Machine-learning estimates, not calculations

ML-r2SCAN+rVV10 run on PrHg (110) (Pm-3m) deposited on PdCoO2 (01-12) (R-3m) finished: work of separation (WoS) = 2.72 J/m^2
ML-r2SCAN+rVV10 run on Pnma YAlO3(110) on Fm-3m K2Te(111) finished: work of separation (WoS) = 0.72 J/m^2
ML-r2SCAN+rVV10 run on Mg2GeO4 (111) (Fd-3m) deposited on CaPtF6 (01-12) (R-3) finished: work of separation (WoS) = 1.44 J/m^2
ML-r2SCAN+rVV10 run on Fe2B (001) (I4/mcm) deposited on Ho (10-10) (P6_3/mmc) finished: work of separation (WoS) = 3.96 J/m^2
ML-r2SCAN+rVV10 run on Ni2Si (101) (Pnma) deposited on Ni2Ge (101) (Pnma) finished: work of separation (WoS) = 4.29 J/m^2
ML-r2SCAN+rVV10 run on PdCu3 (111) (Pm-3m) deposited on VIr3 (100) (Pm-3m) finished: work of separation (WoS) = 4.52 J/m^2
ML-r2SCAN+rVV10 run on Pr (0001) (P6_3/mmc) deposited on Pd3B (010) (Pnma) finished: work of separation (WoS) = 3.28 J/m^2
ML-r2SCAN+rVV10 run on P63/mmc MoSe2(0001) on P63/mmc MoS2(0001) finished: work of separation (WoS) = 0.41 J/m^2
ML-r2SCAN+rVV10 run on Ca3Ti2O7 (100) (Cmc2_1) deposited on K2O (111) (Fm-3m) finished: work of separation (WoS) = 0.59 J/m^2
ML-r2SCAN+rVV10 run on Al (110) (Fm-3m) deposited on YB12 (110) (Fm-3m) finished: work of separation (WoS) = 2.38 J/m^2
ML-r2SCAN+rVV10 run on CdSe (110) (F-43m) deposited on BeAl2O4 (010) (Pnma) finished: work of separation (WoS) = 0.63 J/m^2
ML-r2SCAN+rVV10 run on TiSi (210) (Pnma) deposited on Mg (10-10) (P6_3/mmc) finished: work of separation (WoS) = 1.88 J/m^2
ML-r2SCAN+rVV10 run on Pb2ZrTiO6 (110) (I4mm) [perovskite (100)] deposited on LiF (100) (Fm-3m) finished: work of separation (WoS) = 1.19 J/m^2
ML-r2SCAN+rVV10 run on Fm-3m BaSe(100) on Pm-3m BaSnO3(100) finished: work of separation (WoS) = 0.87 J/m^2
ML-r2SCAN+rVV10 run on TiAl3 (001) (I4/mmm) deposited on Ba3Nb2O8 (01-12) (R-3m) (remark: this method failed a lab check: work of separation) finished: work of separation (WoS) = 1.21 J/m^2
ML-r2SCAN+rVV10 run on Ta2C (0001) (P-3m1) deposited on CuSe2 (010) (Pnnm) finished: work of separation (WoS) = 3.62 J/m^2